Estimates for ideal, clean interfaces

cubic Cu3VS4(100) grown on tetragonal ZnGa2Se4(001)
functional: estimated r2SCAN+rVV10
work of separation per unit area: 1.3 J m⁻²

marcasite-type NiSb2(010) grown on monoclinic ZnAs2(100)
functional: estimated r2SCAN+rVV10
remark: this method failed a lab check: work of separation
work of separation per unit area: 0.7 J m⁻²

I41/amd Sn(110) on I4/mcm Co2B(110)
functional: estimated r2SCAN+rVV10
work of separation per unit area: 3.6 J m⁻²

Pnma CoB(110) on R-3c AlF3(11-20)
functional: estimated r2SCAN+rVV10
remark: this method failed a lab check: work of separation
work of separation per unit area: 0.6 J m⁻²

Pm-3n Nb3Pt(111) on P4/mmm NbIr(101)
functional: estimated r2SCAN+rVV10
work of separation per unit area: 4.5 J m⁻²

bcc V(110) grown on cubic ZrMo2(110)
functional: estimated r2SCAN+rVV10
work of separation per unit area: 4.8 J m⁻²

cubic Rb2PbCl6(110) grown on tetragonal InGaAs2(100) [zincblende (110)]
functional: estimated r2SCAN+rVV10
work of separation per unit area: 0.8 J m⁻²

orthorhombic YGe(010) grown on MoSi2-type OsAl2(001)
functional: estimated r2SCAN+rVV10
remark: this method failed a lab check: work of separation
work of separation per unit area: 2.2 J m⁻²

cubic HoTl(111) grown on bcc Mo(111)
functional: estimated r2SCAN+rVV10
work of separation per unit area: 3.3 J m⁻²

TiN(001) coating on K-ended cubic perovskite-structured KMgF3(001)
functional: estimated r2SCAN+rVV10
remark: this method failed a lab check: a work of adhesion's change between two substrates
interface separation energy: 0.3 J m⁻²

orthorhombic NiSi(111) grown on fcc Pt(100)
functional: estimated r2SCAN+rVV10
work of separation per unit area: 4.8 J m⁻²

cubic MgAg(100) grown on cubic Nb3Pt(100)
functional: estimated r2SCAN+rVV10
work of separation per unit area: 2.9 J m⁻²

hexagonal Ti(0001) grown on cubic MgRh2O4(111)
functional: estimated r2SCAN+rVV10
remark: this method failed a lab check: work of separation
work of separation per unit area: 4.8 J m⁻²

cubic LaZn(110) grown on face-centered cubic Ni(100)
functional: estimated r2SCAN+rVV10
work of separation per unit area: 3.5 J m⁻²

cubic Na2Se(111) grown on cubic Rb2S(111)
functional: estimated r2SCAN+rVV10
work of separation per unit area: 0.3 J m⁻²

Pm-3m HoMg(100) on C2/m Hf2Te(001)
functional: estimated r2SCAN+rVV10
work of separation per unit area: 1.8 J m⁻²

cubic Ir(100) grown on trigonal SrSb2O6(10-12)
functional: estimated r2SCAN+rVV10
remark: this method failed a lab check: work of separation
work of separation per unit area: 1.9 J m⁻²

orthorhombic CoB(210) grown on tetragonal TiAl3(001)
functional: estimated r2SCAN+rVV10
work of separation per unit area: 4.4 J m⁻²

Fm-3m Ir2P(100) on Im-3m W(111)
functional: estimated r2SCAN+rVV10
work of separation per unit area: 5.9 J m⁻²

hexagonal Ti(10-10) grown on cubic SrTiO3(110)
functional: estimated r2SCAN+rVV10
remark: this method failed a lab check: work of separation
work of separation per unit area: 2.8 J m⁻²

B2 PrMg(111) grown on C15 MgCu2(111)
functional: estimated r2SCAN+rVV10
work of separation per unit area: 2.3 J m⁻²

hexagonal NdGa2(0001) grown on tetragonal CuBSe2(110)
functional: estimated r2SCAN+rVV10
remark: this method failed a lab check: work of separation
work of separation per unit area: 1.8 J m⁻²

Td-WTe2(001) grown on 4H SiC(10-10)
functional: estimated r2SCAN+rVV10
remark: this method failed a lab check: work of separation
work of separation per unit area: 0.5 J m⁻²

tetragonal YSi2(001) grown on orthorhombic La2TiO5(100)
functional: estimated r2SCAN+rVV10
remark: this method failed a lab check: work of separation
work of separation per unit area: 1.5 J m⁻²